Approximate values from a learned model for materials that may not exist (not simulated directly):

Bi$_{2}$S$_{5}$ (C2, no. 5) | ML-HSE06 hybrid DFT | predicted band gap: 1.61 eV
CsLaO$_{2}$ (Fd$\bar{3}$m, no. 227) | ML-G0W0 with spin-orbit coupling | predicted band gap: 4.67 eV
Rb$_{3}$TaPo$_{2}$S$_{2}$ (Fmm2, no. 42) | ML-DD-r2SCANH with spin-orbit coupling | predicted band gap: 2.67 eV
FrCsZnCdH$_{6}$ (P2$_{1}$2$_{1}$2$_{1}$, no. 19) | ML-HSE06 hybrid DFT | predicted band gap: 4.36 eV
Cs$_{2}$CaHgCCl$_{10}$ (I4/mmm, no. 139) | ML-HSE06 hybrid DFT | predicted band gap: 3.38 eV
Na$_{2}$NiO$_{2}$ (C2/c, no. 15) | ML-G0W0 with spin-orbit coupling | predicted band gap: 3.49 eV
C4H8Br4O2Sn (Pbcn) | ML-HSE06 hybrid DFT | predicted band gap: 3.51 eV
InZr$_{2}$(AsO$_{4}$)$_{3}$ (R$\bar{3}$c, no. 167) | ML-HSE06 hybrid DFT | predicted band gap: 5.28 eV
Fr3Ac3Be4P2S7 (P21) | ML-HSE06 hybrid DFT | predicted band gap: 2.30 eV
KMn2InBr6 (Pmm2) | ML-HSE06 hybrid DFT | predicted band gap: 3.68 eV
AsB$_{2}$ (P2$_{1}$/c, no. 14) | ML-DD-r2SCANH with spin-orbit coupling | predicted band gap: 2.20 eV
TlH$_{3}$Cl$_{6}$ (C2/m, no. 12) | ML-HSE06 hybrid DFT | predicted band gap: 3.17 eV